Q: What does ML-r²SCAN+rVV10 with HSE06 band edges give for an oxygen-on-chlorine substitution (O_{Cl}) in CsAuI2Cl (I4/mmm, No. 139) (at the allowed chemical potentials that minimize its formation energy) (remark: further charges may be stable)?
A: The formation energy with the Fermi level at midgap is 1.93 eV.

Task: estimate the ML model of the study of a defect (r²SCAN, against HSE06's band edges) result for an interstitial hydrogen atom (H_{i}) in MgGaON (Pca2_1, No. 29) (remark: further charges may be stable).
Answer: defect formation energy for a midgap Fermi level, minimized over the allowed atomic chemical potentials 1.05 eV

Q: What does ML-r²SCAN+rVV10 with HSE06 band edges give for a fluorine-on-selenium substitution (F_{Se}) in ordered ZnTe0.25Se0.75 (R3m, No. 160) (at the allowed chemical potentials that minimize its formation energy) (remark: further charges may be stable)?
A: The formation energy with the Fermi level at midgap is 1.49 eV.

Task: estimate the ML-r²SCAN with HSE06 band edges result for antisite gallium on the cadmium sublattice (Ga_{Cd}) in CdGaAsTe (R3m, No. 160) (at the allowed chemical potentials that minimize its formation energy) (remark: further charges may be stable).
Answer: formation energy with the Fermi level at midgap -0.06 eV

Task: estimate the ML-r²SCAN with HSE06 band edges result for a selenium interstitial (Se_{i}) in K3VO3Se (P2_1/m, No. 11) (at the allowed chemical potentials that minimize its formation energy) (remark: further charges may be stable).
Answer: formation energy with the Fermi level at midgap 1.38 eV

Task: estimate the ML model of the study of a defect (r²SCAN+rVV10, against HSE06's band edges) result for an interstitial hydrogen atom (H_{i}) in Sb2AsS2 (C2/m, No. 12) (remark: further charges may be stable).
Answer: defect formation energy for a midgap Fermi level, minimized over the allowed atomic chemical potentials 1.27 eV

Task: estimate the ML model of the study of a defect (r²SCAN, against HSE06's band edges) result for an antimony-on-germanium substitution (Sb_{Ge}) in ordered Sn0.75Ge0.25O2 (Immm, No. 71) (remark: further charges may be stable).
Answer: defect formation energy for a midgap Fermi level, minimized over the allowed atomic chemical potentials -1.56 eV

Q: What does ML-r²SCAN with HSE06 band edges give for a fluorine-on-oxygen substitution (F_{O}) in LuBiO3 (Pnma, No. 62) (at the allowed chemical potentials that minimize its formation energy) (remark: further charges may be stable)?
A: The formation energy with the Fermi level at midgap is 0.74 eV.

Q: What does ML-r²SCAN+rVV10 with HSE06 band edges give for an oxygen vacancy defect (Vac_{O}) in Ba5P2O2 (Ima2, No. 46) (at the allowed chemical potentials that minimize its formation energy) (remark: further charges may be stable)?
A: The formation energy with the Fermi level at midgap is 0.21 eV.

Q: What does ML-r²SCAN with HSE06 band edges give for Nb on Mo's site in BaMoO4 (I41/a) (in the growth that favours it most) (remark: further charges may be stable)?
A: The formation energy with the Fermi level at midgap is 1.43 eV.

Task: estimate the ML-r²SCAN with HSE06 band edges result for antisite oxygen on the chlorine sublattice (O_{Cl}) in BaBiO2Cl (Cmcm, No. 63) (at the allowed chemical potentials that minimize its formation energy) (remark: further charges may be stable).
Answer: formation energy with the Fermi level at midgap 1.12 eV

Task: estimate the ML-r²SCAN with HSE06 band edges result for a lanthanum-on-strontium substitution (La_{Sr}) in strontium metasilicate (Pm-3m, No. 221) (at the allowed chemical potentials that minimize its formation energy) (remark: further charges may be stable).
Answer: formation energy with the Fermi level at midgap -1.17 eV

Q: What does ML-r²SCAN with HSE06 band edges give for a copper interstitial (Cu_{i}) in copper selenate (C2/c, No. 15) (at the allowed chemical potentials that minimize its formation energy) (remark: further charges may be stable)?
A: The formation energy with the Fermi level at midgap is 1.26 eV.

Q: What does ML-r²SCAN+rVV10 with HSE06 band edges give for a tellurium vacancy defect (Vac_{Te}) in Be2PoTe (Pmc2_1, No. 26) (at the allowed chemical potentials that minimize its formation energy) (remark: further charges may be stable)?
A: The formation energy with the Fermi level at midgap is 3.35 eV.

Q: What does ML-r²SCAN with HSE06 band edges give for a cobalt-on-zinc substitution (Co_{Zn}) in ZnSiAsP (I2_12_12_1, No. 24) (at the allowed chemical potentials that minimize its formation energy) (remark: further charges may be stable)?
A: The formation energy with the Fermi level at midgap is 1.02 eV.

Task: estimate the ML-r²SCAN with HSE06 band edges result for interstitial Rb in RbAs3O8 (Cmcm) (in the growth that favours it most) (remark: further charges may be stable).
Answer: formation energy with the Fermi level at midgap 2.09 eV

Q: What does an ML model of the study of a defect (r²SCAN+rVV10, against HSE06's band edges) give for an interstitial indium atom (In_{i}) in AgZn2AlSe4 (I-4, No. 82) (remark: further charges may be stable)?
A: The defect formation energy for a midgap Fermi level, minimized over the allowed atomic chemical potentials is 3.01 eV.

Task: estimate the ML-r²SCAN+rVV10 with HSE06 band edges result for a sulfur vacancy defect (Vac_{S}) in NaInCr4S8 (F-43m, No. 216) (at the allowed chemical potentials that minimize its formation energy) (remark: further charges may be stable).
Answer: formation energy with the Fermi level at midgap 1.30 eV

Task: estimate the ML-r²SCAN with HSE06 band edges result for an interstitial hydrogen atom (H_{i}) in TiB2O5 (Amm2, No. 38) (at the allowed chemical potentials that minimize its formation energy) (remark: further charges may be stable).
Answer: formation energy with the Fermi level at midgap 0.07 eV

Q: What does ML-r²SCAN+rVV10 with HSE06 band edges give for a Dy substitutional on Ge in monoclinic germanium(IV) selenide (P2_1/c) (in the growth that favours it most) (remark: further charges may be stable)?
A: The formation energy with the Fermi level at midgap is 1.80 eV.

Task: estimate the ML-r²SCAN with HSE06 band edges result for a manganese-on-aluminum substitution (Mn_{Al}) in CdAl4As4S (R3m, No. 160) (at the allowed chemical potentials that minimize its formation energy) (remark: further charges may be stable).
Answer: formation energy with the Fermi level at midgap 0.50 eV

Q: What does ML-r²SCAN with HSE06 band edges give for a molybdenum-on-tungsten substitution (Mo_{W}) in rubidium tungstate (C2/m, No. 12) (at the allowed chemical potentials that minimize its formation energy) (remark: further charges may be stable)?
A: The formation energy with the Fermi level at midgap is -0.19 eV.

Q: What does ML-r²SCAN with HSE06 band edges give for a molybdenum vacancy defect (Vac_{Mo}) in In3Bi2Mo3Au3S17 (P1, No. 1) (at the allowed chemical potentials that minimize its formation energy) (remark: further charges may be stable)?
A: The formation energy with the Fermi level at midgap is 2.15 eV.

Task: estimate the ML-r²SCAN with HSE06 band edges result for a tellurium-on-bismuth substitution (Te_{Bi}) in BaBiBS4 (C2/m, No. 12) (at the allowed chemical potentials that minimize its formation energy) (remark: further charges may be stable).
Answer: formation energy with the Fermi level at midgap 0.67 eV